ML-r2SCAN meta-GGA predicts that the (010) surface of U2W3Bi4 (space group P21/c) has a work function of 3.9 eV.
ML-r2SCAN meta-GGA gives the (100) facet of SrMgGa2Si (space group Imm2) a work function of 3.7 eV.
ML-r2SCAN meta-GGA gives the (211) facet of Ni3SnN (space group Pm-3m) a work function of 4.7 eV.
ML-r2SCAN meta-GGA gives the (0001) facet of CoCu6 (space group R-3m) a work function of 4.7 eV.
ML-r2SCAN meta-GGA gives the (101) facet of Y2MgAg6 (space group C2/m) a work function of 3.8 eV.
ML-r2SCAN+rVV10 gives the (107) facet of SrCrNiP2 (space group I-4m2) a work function of 3.7 eV.
ML-DFT (PBEsol) predicts that the (001) surface of LiSrGe2 (space group Pnma) has a work function of 3.2 eV.
ML-r2SCAN meta-GGA gives the (010) surface of HoRh4Si2 (space group Pnma) a work function of 4.2 eV.